Approximate values: calculated results with some random noise added.

We consider a pair made of an aluminum-for-silicon substitution and a hafnium-for-silicon substitution in quartz (silica) (P3221), for which the approximate HSE06 Eb (> 0 is attractive) for neutral defects is 0.54 eV.
The approximate HSE06 Eb (> 0 is attractive) for neutral defects for a pair made of a carbon-for-oxygen substitution and a fluorine-for-oxygen substitution in ferroelectric orthorhombic hafnium oxide is 3.24 eV.
The approximate HSE06 value of the Eb (> 0 is attractive) for neutral defects for a pair made of an aluminum-for-zirconium substitution and an aluminum-for-zirconium substitution in ordered Hf0.5Zr0.5O2 (Pc, chemically ordered alloy) (remark: the host may rearrange around Al_Zr–Al_Zr(0)) is 1.22 eV.
The approximate HSE06 data give the Eb (> 0 is attractive) for neutral defects for a pair made of a calcium-for-aluminum substitution and a zinc-for-aluminum substitution in α-alumina (R-3c) as about 0.7 eV.
The table lists the approximate HSE06 Eb (> 0 is attractive) for neutral defects for a pair made of an aluminum-for-hafnium substitution and a lanthanum-for-hafnium substitution in o-hafnium oxide (Pca21) (remark: the host may rearrange around Al_Hf–La_Hf(0)) as 1.24 eV.
The entry for a pair made of a sodium-for-zinc substitution and a silicon-for-zinc substitution in wurtzite zinc oxide (P63mc) (remark: a level of Na_Zn may be missing) records the approximate HSE06 Eb (> 0 is attractive) for neutral defects as 4.14 eV.
Using approximate HSE06, we find that the Eb (> 0 is attractive) for neutral defects for a pair made of sulfur on a lattice site and oxygen at an interstitial site in c-silicon is 0.68 eV.
Next is a pair made of a carbon-for-oxygen substitution and a titanium-for-hafnium substitution in o-hafnium oxide (Pca21), where approximate HSE06 puts the Eb (> 0 is attractive) for neutral defects at about 1.37 eV.
Method: approximate HSE06; property: Eb (> 0 is attractive) for neutral defects; structure: a pair made of a carbon-for-sulfur substitution and a carbon-for-sulfur substitution in 2H-tungsten disulfide; value: about 0.50 eV.
The value we adopt for the approximate HSE06 Eb (> 0 is attractive) for neutral defects of a vacancy of Si next to a vacancy of Si in 3C-SiC (F-43m) (remark: v_Si–v_Si(0) can rearrange into a lower defect; v_Si can rearrange into a lower defect) is about 0.3 eV.
Q: What is the approximate HSE06 Eb (> 0 is attractive) for neutral defects for a pair made of a magnesium-for-silicon substitution and copper at an interstitial site in alpha-quartz silica (P3221) (remark: Mg_Si–Cu_i(0) can rearrange into a lower defect; Mg_Si–Cu_i can rearrange into a lower defect; the host may rearrange around Mg_Si(0))? A: 8.62 eV.
With the approximate HSE06 functional, the Eb (> 0 is attractive) for neutral defects for a pair made of a niobium-for-tin substitution and an oxygen vacancy in cassiterite (tin dioxide) works out to -0.53 eV.
Q: What is the approximate HSE06 Eb (> 0 is attractive) for neutral defects for a pair made of a beryllium-for-aluminum substitution and a zinc-for-aluminum substitution in wurtzite aluminum nitride? A: 0.5 eV.
Method: approximate HSE06; property: Eb (> 0 is attractive) for neutral defects; structure: Al on Y's site next to F on O's site in cubic Y2O3 (Ia-3); value: about 0.5 eV.
For a system consisting of a pair made of boron on a lattice site and platinum on a lattice site in c-silicon, the approximate HSE06 Eb (> 0 is attractive) for neutral defects is about 1.01 eV.
Question: For a pair made of a fluorine-for-oxygen substitution and a phosphorus-for-silicon substitution in hafnon (hafnium silicate), what is the Eb (> 0 is attractive) for neutral defects in approximate HSE06? Answer: 3.89 eV.
The Eb (> 0 is attractive) for neutral defects that approximate HSE06 assigns to a pair made of magnesium on a lattice site and silicon on a lattice site in cubic diamond (carbon) is about 2.34 eV.
For the Eb (> 0 is attractive) for neutral defects of a pair made of a magnesium-for-scandium substitution and an oxygen vacancy in cubic scandium oxide, approximate HSE06 yields about 4.18 eV.
